Source of all values: a machine-learned model estimating the named method's output, not calculations or measurements. Some random noise has been added.

The entry for an interstitial Co atom at the buried interface of YS-covered Si(111) (remark: an idealized interface) records the ML-r2SCAN energy of segregation (dopant at the optimal interface site minus dopant in the semiconductor) as -1.4 eV.
The bulk-to-interface transfer energy (dopant energy at the best interface site minus that in the semiconductor) for B on a host lattice site at an interface site in the WB/Si(001) stack (remark: an idealized interface), according to ML-r2SCAN, is about -1.2 eV.
Our ML-r2SCAN estimate of the work of separation for NiAl(110) bonded to rock salt-type VC(001) with an amount of Ti equivalent to 0.36 ML in between (remark: not checked against measurements) is 2.55 J/m².
For the Mo(110)/V-ended cubic perovskite-type SrVO3(001) junction incorporating 0.58 ML of N (remark: this method has passed no lab check, and failed one on pairs that react), the ML-r2SCAN+rVV10 work of adhesion (energy per area to part the interface into relaxed surfaces, leaving the impurity where the energy is lower) is 0.8 J/m2.
Density functional theory with ML-r2SCAN puts the minimum segregation energy (interface minus semiconductor interior, at the most favourable site) for the ZrGe2 (C49)/SiGe(001) interface with an extra Mn atom between lattice sites (remark: an idealized interface) at -2.2 eV.
If ML-r2SCAN+rVV10 is used for wurtzite-type ZnO(10-10) coated with Ir(001), with 8.0 atoms of Cl per square nanometre at the boundary (remark: this method failed a lab check: a work of adhesion's change between two substrates), the resulting separation energy per unit area (after relaxation, impurity kept on the side that minimizes the energy) is 0.43 J/m2.
Method: ML-HSE06; property: trapping energy (energy released when the neutral cluster binds one more neutral interstitial); structure: an extra H atom between lattice sites added to the vacancy-dopant cluster Zn2V in silicon; value: about 2.6 eV.
The ML-HSE06 result for the binding energy (drop in energy from two distant neutral defects to one neutral pair) of the first-neighbour pair formed by the Sn-on-Ge substitution and one Hf atom in an interstitial position in Ge is about 0.3 eV.
The table lists the ML-HSE06 pair binding energy (energy of the isolated neutral defects minus that of the neutral pair) for the 1NN complex of an interstitial Au atom with the Ni_Ge substitutional defect in SiGe, ordered as zinc blende (the real alloy is random) as about 2.0 eV.
Within ML-r2SCAN, the solute segregation energy (energy with the dopant at its preferred interface site less that with it in the semiconductor) for Zn on a host lattice site at the buried interface of CaGe (CrB type)-covered Ge(110) (remark: an idealized interface) comes to -0.57 eV.
Note on a pair of adjacent defects in bixbyite Y2O3 comprising one Zn atom in place of a host Y atom and one S atom in place of a host O atom: neutral-pair binding energy with ML-HSE06 is 1.7 eV.
For the pair binding energy of Sc substituting for W with an interstitial N atom as its nearest neighbour in bulk 2H-WS2 (remark: all defects neutral), ML-HSE06 yields 1.42 eV.
The ML-HSE06 number for the defect-pair binding energy (all species neutral, positive for attraction) of Cl occupying one Te site paired with the Cu_i defect at nearest-neighbour distance in zinc-blende CdTe is 0.5 eV.
In the case of Co(0001) on N-ended δ-MoN-type MoN(11-20) with 2.7e14 H atoms per square centimetre trapped beneath the film (remark: not checked against measurements), the relaxed separation work (lower of the values for leaving the impurity on the film or on the substrate) from ML-r2SCAN is 2.4 J/m2.
The ML-r2SCAN+rVV10 work of separation (relaxed separated slabs minus the joined interface, per unit area, with the impurity on its preferred side) for CuPd(110) in contact with In2O3(110) (bixbyite structure) across an interface containing C at a coverage of 2/3 ML (remark: this method failed a lab check: a work of adhesion's change between two substrates) is about 1.24 J/m2.
The ML-r2SCAN result for the segregation energy (negative when the best interface site is more stable than a site inside the semiconductor) of the F_i defect at the buried interface of AuCu3-covered Si(001) (remark: an idealized interface) is -0.8 eV.
